# Values estimated by a neural network for known or invented materials

At the ML-DFT (r2SCAN) level, an isolated Te solute atom in Ca (No. 194) shows a solution energy E_sol (elemental solute reference) of -2.43 eV.
According to ML-DFT (r2SCAN), an isolated Ga solute atom in W (No. 223) has a solution energy E_sol (elemental solute reference) of 0.50 eV.